Surrogate-model predictions

compound & symmetry & case & theory & migration barrier [eV] \\
\hline
SiC & F-43m & Ba migration by the vacancy mechanism, 3C, on C's site, paired with a vacancy of C, charge -2 & ML-estimated r2SCAN & 4.91 \\
rock-salt magnesium monoxide & - & Sb$_{i}$ migration, +3 charge state & estimated r2SCAN & 2.18 \\
diamond-cubic carbon & - & Ag$_{i}$ migration, +1 charge state & ML-r2SCAN & 2.48 \\
zinc-blende ZnS & - & As$_{i}$ migration, +3 charge state & estimated r2SCAN & 1.18 \\
ZnSe & F-43m & Hf migration by the vacancy mechanism, zinc-blende, on Zn's site, paired with a vacancy of Zn, charge 0 & ML-r2SCAN & 1.63 \\
zinc-blende boron monoarsenide & - & Re$_{i}$ migration, +3 charge state & ML-r2SCAN & 2.46 \\
rhombohedral lanthanum aluminium oxide & - & Zr$_{i}$ migration, +2 charge state & ML-estimated r2SCAN & 1.8 \\
corundum aluminum(III) oxide & - & vacancy-mediated Ba diffusion on the Al sublattice, -4 charge state & ML-HSE06 & 2.64 \\
monoclinic hafnium(IV) oxide & - & Mn$_{i}$ migration, +4 charge state & ML-estimated r2SCAN & 2.73 \\
CdTe & F-43m & C migration by the interstitial mechanism, zinc-blende, charge -2 & surrogate r2SCAN & 0.92 \\
fluorite-type calcium difluoride & - & vacancy-mediated Ni diffusion on the Ca sublattice, -2 charge state & ML-estimated r2SCAN & 1.89 \\
zinc-blende ZnTe & - & Al$_{i}$ migration, +3 charge state & surrogate r2SCAN & 1.05 \\
Ta & Im-3m & Hf migration by the vacancy mechanism, bcc, on Ta's site, paired with a vacancy of Ta & ML-estimated r2SCAN & 0.95 \\
monoclinic zirconium(IV) oxide & - & Hf$_{i}$ migration, neutral & estimated r2SCAN & 2.57 \\
Ge & Fd-3m & Co migration by the vacancy mechanism, diamond-cubic, on Ge's site, paired with a vacancy of Ge, charge 0 & surrogate r2SCAN & 0.77 \\
BN & F-43m & Co migration by the interstitial mechanism, zinc-blende, charge 0 & ML-predicted r2SCAN & 0.88 \\
α-quartz silicon(IV) oxide & - & C$_{i}$ migration, -2 charge state & ML-r2SCAN & 2.16 \\
β-gallium sesquioxide & - & interstitial vanadium diffusion, +5 charge state & surrogate r2SCAN & 1.11 \\
orthorhombic disilicon dinitride oxide & - & vacancy-mediated Cl diffusion on the N sublattice, +3 charge state & ML-estimated r2SCAN & 4.41 \\
zinc-blende aluminium arsenide & - & Ga$_{i}$ migration, neutral & ML-predicted HSE06 & 1.34 \\
anatase titanium(IV) oxide & - & P$_{i}$ migration, +3 charge state & surrogate HSE06 & 1.7 \\
AlN & P63mc & Na migration by the vacancy mechanism, wurtzite, on Al's site, paired with a vacancy of Al, charge -5 & surrogate r2SCAN & 2.52 \\
wurtzite beryllium monoxide & - & Ta$_{i}$ migration, +2 charge state & ML-HSE06 & 2.09 \\
zinc-blende gallium monophosphide & - & Ge$_{i}$ migration, neutral & estimated HSE06 & 0.82 \\
cuprite red copper oxide & - & Be$_{i}$ migration, +2 charge state & estimated r2SCAN & 0.59 \\
orthorhombic nickel monosilicide & - & vacancy-mediated Sn diffusion on the Si sublattice & ML-predicted r2SCAN & 1.76 \\
rutile germanium(IV) oxide & - & Sb$_{i}$ migration, +5 charge state & estimated r2SCAN & 2.05 \\
diamond-cubic elemental silicon & - & vacancy-mediated Cr diffusion on the Si sublattice, +1 charge state & ML-predicted r2SCAN & 1.47 \\
bixbyite yttrium sesquioxide & - & vacancy-mediated W diffusion on the Y sublattice, -2 charge state & estimated HSE06 & 3.19 \\
ZnO & P63mc & In migration by the vacancy mechanism, wurtzite, on Zn's site, paired with a vacancy of Zn, charge -1 & ML-r2SCAN & 1.2 \\
wurtzite gallium mononitride & - & Cd$_{i}$ migration, +2 charge state & estimated r2SCAN & 0.93 \\
zircon-type ZrSiO$_{4}$ & - & Fe$_{i}$ migration, +2 charge state & ML-predicted r2SCAN & 0.45 \\